Surrogate-model predictions

Within ML-estimated r2SCAN+rVV10, a CsCl-type TbMg(110)/cubic RhSi(110) stack is found to have an ideal work of separation of 2.94 J m-2. a cubic Ti2C(110)/δ-TaNi3(010) stack was studied in ML-estimated r2SCAN+rVV10, where its ideal work of separation equals 4.45 J m-2. a tetragonal Fe2B(001)/tetragonal TiGa3(112) stack was studied in ML-estimated r2SCAN+rVV10, where its ideal work of separation equals 4.18 J m-2. Within ML-estimated r2SCAN+rVV10, a hexagonal Mg(0001)/monoclinic Pd5B2(100) stack is found to have an ideal work of separation of 2.9 J m-2. Within ML-estimated r2SCAN+rVV10, a tetragonal Ta5Si3(110)/scheelite HfGeO4(001) stack (remark: this method failed a lab check: work of separation) is found to have an ideal work of separation of 2.47 J m-2. Within ML-estimated r2SCAN+rVV10, a cubic NaCl(100)/rhombohedral CdCl2(0001) stack is found to have an ideal work of separation of 0.17 J m-2. Within ML-estimated r2SCAN+rVV10, a monoclinic CoGe(110)/AlB2-type ThNi2(0001) stack is found to have an ideal work of separation of 3.89 J m-2. a B2 NdHg(111)/cubic SrTiO3(100) stack was studied in ML-estimated r2SCAN+rVV10 (remark: this method failed a lab check: work of separation), where its ideal work of separation equals 1.89 J m-2. Within ML-estimated r2SCAN+rVV10, I41/amd WB(001) on P2/c InTaO4(010) (remark: this method failed a lab check: work of separation) is found to have an ideal work of separation of 1.68 J m-2. a cubic PbSe(110)/tetragonal CdZnTe2(112) [zincblende (110)] stack was studied in ML-estimated r2SCAN+rVV10, where its ideal work of separation equals 0.74 J m-2. P63/mmc V2AlC(10-10) on Fm-3m Ag(100) was studied in ML-estimated r2SCAN+rVV10, where its ideal work of separation equals 1.56 J m-2. Within ML-estimated r2SCAN+rVV10, a hexagonal Ti(10-10)/cubic ScPt3(111) stack is found to have an ideal work of separation of 5.16 J m-2. an orthorhombic CaAg(010)/γ-Li3PO4(100) stack was studied in ML-estimated r2SCAN+rVV10 (remark: this method failed a lab check: work of separation), where its ideal work of separation equals 0.91 J m-2. an orthorhombic perovskite NaMgF3(010)/orthorhombic KCuO2(010) stack was studied in ML-estimated r2SCAN+rVV10, where its ideal work of separation equals 0.23 J m-2. an orthorhombic NiSi(001)/cubic NaF(100) stack was studied in ML-estimated r2SCAN+rVV10 (remark: this method failed a lab check: work of separation), where its ideal work of separation equals 0.59 J m-2. a rhombohedral Cs2O(0001)/t-HfO2(001) stack was studied in ML-estimated r2SCAN+rVV10, where its ideal work of separation equals 0.45 J m-2. a trigonal PtSe2(0001)/face-centered cubic Rh(100) stack was studied in ML-estimated r2SCAN+rVV10, where its ideal work of separation equals 2.11 J m-2. Within ML-estimated r2SCAN+rVV10, Zr(0001) on MgB2(10−11) (aluminium diboride structure) (remark: this method has passed no lab check, and failed one on pairs that react) is found to have an ideal work of separation of 3.93 J m-2. Within ML-estimated r2SCAN+rVV10, a pyrite-type PdSb2(110)/trigonal TiTe2(0001) stack is found to have an ideal work of separation of 0.66 J m-2. Within ML-estimated r2SCAN+rVV10, a tetragonal Nb4O5(100)/MgAgAs-type HoAuSn(110) stack (remark: this method failed a lab check: work of separation) is found to have an ideal work of separation of 3.23 J m-2. Fm-3m Au(110) on I4/mcm CoSn2(110) was studied in ML-estimated r2SCAN+rVV10, where its ideal work of separation equals 2.18 J m-2. a body-centered cubic W(110)/face-centered cubic Pt(100) stack was studied in ML-estimated r2SCAN+rVV10, where its ideal work of separation equals 5.9 J m-2. Within ML-estimated r2SCAN+rVV10, Pm-3m SrMnO3(110) on Cc Ga2Se3(010) is found to have an ideal work of separation of 1 J m-2. a tetragonal Sr4P2O(001)/trigonal MgBr2(0001) stack was studied in ML-estimated r2SCAN+rVV10, where its ideal work of separation equals 0.27 J m-2. Within ML-estimated r2SCAN+rVV10, P4/mcc NbTe4(100) on P63mc CdS(11-20) (remark: this method failed a lab check: work of separation) is found to have an ideal work of separation of 0.43 J m-2. Pm-3m TmIn3(111) on P42/mnm ZnF2(101) was studied in ML-estimated r2SCAN+rVV10 (remark: this method failed a lab check: work of separation), where its ideal work of separation equals 1.11 J m-2. Within ML-estimated r2SCAN+rVV10, Fm-3m LiF(100) on P63/mmc MnTe(10-12) is found to have an ideal work of separation of 0.3 J m-2. Within ML-estimated r2SCAN+rVV10, P4/nmm LaOCl(001) on R-3m Ca2AsI(10-14) is found to have an ideal work of separation of 0.27 J m-2. Pm-3m ZrRu(111) on Pnma Sr2Si(100) was studied in ML-estimated r2SCAN+rVV10 (remark: this method failed a lab check: work of separation), where its ideal work of separation equals 2.38 J m-2. an A15 W(111)/rhombohedral RbHoSe2(0001) stack was studied in ML-estimated r2SCAN+rVV10 (remark: this method failed a lab check: work of separation), where its ideal work of separation equals 0.49 J m-2. P6/mmm SrPd5(0001) on Pca21 Bi2MoO6(120) was studied in ML-estimated r2SCAN+rVV10 (remark: this method failed a lab check: work of separation), where its ideal work of separation equals 1.43 J m-2. Within ML-estimated r2SCAN+rVV10, a cubic LuMg(100)/trigonal MgCl2(0001) stack (remark: this method failed a lab check: work of separation) is found to have an ideal work of separation of 0.28 J m-2.